Within ML-r2SCAN+rVV10, B10H8O6Mn in C2/c is found to have a predicted slope of E_g versus the natural logarithm of volume of 1.82 eV.
Within ML-r2SCAN shifted to the HSE06 gap, Ca11Mn2N10 (calcium manganese nitride) in Cm is found to have a long-wavelength refractive index of 2.37.
Within ML-r2SCAN+rVV10 shifted to the HSE06 gap, Ba5Cd2O2Te4 in C2/m is found to have a predicted absorption onset relative to the band gap of 0.184 eV.
Within ML-HSEsol, Ga32Bi2Se15S31 in Pmm2 is found to have a bandgap calculated with spin–orbit coupling (SOC) of 1.90 eV.